This document contains no calculations or measurements, only machine-learned estimates of what each named method would give. Some random noise has been added.

The ML-HSE06 number for the binding energy of an interstitial Ti atom adjacent to the Zn-on-Ga substitution in zinc-blende GaP (remark: all defects neutral) is about 2.69 eV.
With ML-r2SCAN, the interface segregation energy (referenced to the dopant inside the semiconductor, negative if the best interface site attracts it) for substitutional Te on the Si site at the junction of Bi and Si(111) (remark: an idealized interface) is about -1.7 eV.
Density functional theory with ML-HSE06 puts the neutral-interstitial binding energy for the Na interstitial attached to a vacancy decorated with three Zn on adjacent substitutional sites in Si (Fd-3m) at 3.04 eV.
Note that the ML-HSE06 total complex binding energy (summed formation energies of the neutral constituents minus that of the neutral cluster) for the vacancy-centred ZnP3V cluster in Ge is about 5.1 eV.
For the relaxed work of separation (impurity left on the energetically preferred surface) of W(110) bonded to WSi2(101) (molybdenum disilicide structure) with C at an areal density of 13.0 nm^-2 in between (remark: this method has passed no lab check, and failed one on pairs that react), ML-r2SCAN+rVV10 yields about 2.81 J/m².
When an extra Nb atom between lattice sites sitting between the CoSi film and the Ge(001) surface (remark: an idealized interface) is treated with ML-r2SCAN, the best-site segregation energy is -3.3 eV.
We report the ML-HSE06 sequential binding energy (energy with which the preformed neutral cluster holds one further neutral interstitial) for the C2V cluster in Si with the O_i defect attached as 2.32 eV.
Evaluating the defect-defect binding energy for one Cr atom adsorbed on the sheet as a nearest neighbour of one N atom adsorbed on the sheet in monolayer MoSe2 (remark: all defects neutral) with ML-HSE06 gives 2.5 eV.
As for a complex of one vacancy and four Si on adjoining lattice sites in germanium with the B interstitial attached, the capture energy (drop in energy on adding one neutral interstitial to the neutral cluster) with ML-HSE06 comes out at about 6.3 eV.
The predicted interfacial dopant segregation energy for the V/Si(110) heterointerface hosting Se on the Si sublattice (remark: an idealized interface), using ML-r2SCAN, is about -2.5 eV.
In ML-r2SCAN, the relaxed interfacial work of separation associated with a film of Ta(110) on baddeleyite-type HfO2(001) with B at a coverage of 0.64 ML at the interface (remark: not checked against measurements) is about 1.2 J/m².
Checked the ML-HSE06 defect binding energy (pair and separate parts all uncharged, positive means bound) for ZrO2 (P21/c) containing substitutional Ga on the Zr site and one Zr atom in an interstitial position as nearest neighbours and got 6.35 eV.
If you need the relaxed work of separation for Au(001) on FeB-type TiSi(110) with H at a coverage of 1/3 ML where the two meet (remark: this method has passed no lab check, and failed one on pairs that react), ML-r2SCAN+rVV10 gives 2.2 J/m2.
Note that the ML-r2SCAN+rVV10 relaxed work of separation for Co(0001) on rock salt-type BaO(001) with H at a coverage of 1/4 ML between them (remark: this method failed a lab check: a work of adhesion's change between two substrates) is 0.9 J/m2.
In the ML-HSE06 description of the W interstitial as a nearest neighbour of the Y_B substitutional defect in bulk hexagonal BN (remark: all defects neutral), the binding energy is 1.3 eV.
For one Be atom in place of a host Si atom at the interface of Si(110) with an overlayer of YZn3 (remark: an idealized interface), the dopant segregation energy expected from ML-r2SCAN is about -1.5 eV.
